Surrogate-model predictions

We ran ML-estimated r2SCAN+rVV10 on the Ag(111) (Fm-3m)/HoHg(110) (Pm-3m) interface and found that its work per unit area to separate the interface into two free surfaces is 2.06 J m-2.